Surrogate-model predictions

[ML-predicted DFT-HSE06] rutile stannic oxide, antimony-for-tin substitution neighboring a strontium-for-tin substitution: binding energy (positive if they attract) (Sb_Sn(+1) + Sr_Sn(-1) → Sb_Sn–Sr_Sn(0)) = 0.72 eV
[ML-DFT-HSE06] IGZO in P2/m, no. 10, rhenium-for-zinc substitution neighboring a tantalum-for-indium substitution, atomically ordered alloy: binding energy (positive if they attract) (Re_Zn(+4) + Ta_In(+2) → Re_Zn–Ta_In(+6)) = -1.85 eV
[surrogate DFT-HSE06] monoclinic HfO2 in P21/c, Y on Hf's site next to interstitial vanadium (V, which isn't a vacancy): binding energy (positive if they attract) (between neutral defects) = 4 eV
[ML-DFT-HSE06] 4H-silicon carbide, titanium-for-silicon substitution neighboring a vanadium-for-silicon substitution: binding energy (positive if they attract) (between neutral defects) = 0.21 eV